Estimates, from a fitted model

For each compound: ML-estimated resistivity [microhm-centimetres]; ML-estimated volume per atom [Å³]
Ta₃Ga₂, 49.5 16.6
Ru₃Rh, 9.1 13.5
Ta₀.₁₁Mo₀.₈₉, 7.1 15.7
PdRhCl₂ (R3̄m), 52 19.2
Cs0.9Rb0.1 (Im-3m), 28.0 109
DyNi₂Ge₂, 40.9 15.9
Pt₀.₉₂Pd₀.₀₈RhO₂, 10.2 11.8
ScZrTaNbC4, 53 11.9
Yb₂Co₃Al₉, 63 15.7
ZrV₃, 87 16.2
Al₈Ir₂Se, 140 16.6
Ni₅Bi₃, 66 16.8
LaFePb, 216 25
Fe1.8Ni0.2As (P4/nmm), 392 13.0
BaCu2S4, 177 21
AlRh₂C, 41.5 11.9
CdAl, 6.5 19.4
CaCr₂As₂, 51 18.7
Nb2Ge0.79As0.21C, 61 14.0
GeIr₃, 176 14.1
Pd₀.₈₃Au₃.₁₇ (Fm3̄m), 3.81 16.4
Mn1.6Fe1.4P, 180 11.6
Yb₂Mg₃Cu₉P₇, 72 15.1
CoCu₂ (Fm3̄m), 7.3 11.7
Mn0.17Al0.83Pt, 31.3 14.6
Li₄Dy₃Si₄, 58 18.4
DyGe₆Mo₆ (P6/mmm), 99 16.0
ErTi, 69 24
Co₃Te₄, 153 20
NdMn₁.₆₅Si₀.₃₅, 283 20
Cd₂Sn₇Os₂, 159 23
MgAg₂Ge, 16.4 17.4